formula; symmetry; system; method; remark; result
Sc4CuC2Bi; P-6m2; -; ML-r2SCAN meta-GGA; -; heat of formation -0.56 eV per atom
amorphous Al53Zn33P14 oxide; -; -; ML-r2SCAN+rVV10; a learned potential made the glass; energy of formation -2.67 eV per atom
tetragonal silver lead beryllium sulfide (Ag2PbBeS4); I-4; -; ML-r2SCANh; -; static dielectric constant ε_0 11.6
monoclinic Na3Hg2SiO6; C2/m; -; ML-r2SCAN meta-GGA; -; heat of formation -1.53 eV per atom
4H-SiC covered by GaTaO4; -; -; ML-r2SCAN with hybrid band edges; "a learned potential made the glass; this method failed a lab check"; conduction-edge offset (GaTaO4 minus 4H-SiC) 0.43 eV
monoclinic Sc16MnAl3In2Si2; C2/m; (10-1) facet; ML-RPBE; -; DFT (RPBE) adsorption energy for O* -3.32 eV
orthorhombic ordered Mg0.5Cd0.5Sb; P212121; (001) facet; ML-r2SCAN meta-GGA; -; VBM depth below vacuum 4.75 eV
Mg4ZnSe5; I-4; -; ML-r2SCAN and r2SCAN+rVV10; -; static dielectric constant ε_0 7.0
orthorhombic K2Yb2Pt intermetallic; Immm; -; ML-r2SCAN meta-GGA; -; electrical resistivity at 300 K 21.5 μΩ-cm
AgK2PSe4; I-42m; Tm substitutional on Ag; ML-r2SCAN with HSE06 band edges; "further charges may be stable; 4f levels left out"; E(+1/0) - E_VBM 1.13 eV
rhombohedral calcium manganese oxide (CaMnO2); R-3m; (10-14) facet; ML-r2SCAN+U; -; VBM depth below vacuum 3.52 eV
cubic NbCo4Pt intermetallic; F-43m; -; ML-r2SCAN meta-GGA; -; estimated band-gap energy 0.00 eV